formula, symmetry, case, functional, remark, result
NiMoO(PO4)2, #58, -, ML-r²SCAN+U+rVV10, -, formation energy per atom -2.07 eV atom⁻¹
crystalline Ti on amorphous ZrO2 with 7 O/nm² between them, -, -, ML-r2SCAN, a learned potential made the glass; this method failed a lab check, effective work function 3.60 eV
Rb2Pt3US6, #69, -, ML-r2SCAN, -, bulk modulus K 30.6 GPa
Si9H9N3O6AgS2V, #2, -, ML-r²SCAN+rVV10, -, bulk modulus K 24.4 GPa
InAlSb2, R3m, Si on Al's site, ML-DD-RSH-CAM, further charges may be stable, (+/0) donor level above the valence band 1.14 eV
Na2MnBr4Cl2, #139, -, ML-r²SCAN+U+rVV10, -, formation energy per atom -1.23 eV atom⁻¹
KTa3Te4, P3m1, "neutral Te vacancy, Te-rich", ML-r2SCAN, -, energy of formation 2.71 eV
GeAs2Te4, #84, O(As), ML-r²SCAN with HSE06 band edges, further charges may be stable, acceptor ionization energy (0/−) 0.35 eV
rhenium(0001) on Pd-terminated delafossite-type PdCoO2(0001), -, -, ML-r²SCAN+rVV10, this method failed a lab check, ideal work of separation (W_sep) 5.47 J/m²
Na2PoSm2O6, #12, -, ML-HSE06, 4f levels left out, predicted band-gap energy 4.04 eV
vanadium aluminum carbide (0001)/InGaP2(100) [zincblende (110)], -, -, ML-r²SCAN+rVV10 with HSE06 band edges, this method failed a lab check, Ec − EF at the interface 0.62 eV
Ba3MgSi4Ni4, #198, -, ML-PBEsol, -, bulk modulus K 71 GPa
Mg6N3Br2Cl, #164, -, ML-r2SCAN, -, hole effective mass 2.66 m_e
"PbSn0.25Ti0.75O3/La0.5Bi0.5InO3 heterojunction, strained to BaHf0.75Sn0.25O3 (001)", -, -, an ML model of a dielectric-dependent hybrid with spin–orbit coupling, this method failed a lab check, valence band offset of PbSn0.25Ti0.75O3 with respect to La0.5Bi0.5InO3 0.19 eV
CaOs(BO3)2, #148, -, ML-r2SCAN, without LO-TO splitting, highest-frequency Γ mode without LO–TO splitting 1242 1/cm
amorphous Ti71As29 oxynitride with 35% N, -, -, ML-r²SCAN with HSE06's shift, a learned potential made the glass; this method failed a lab check, predicted Tauc optical gap 3.08 eV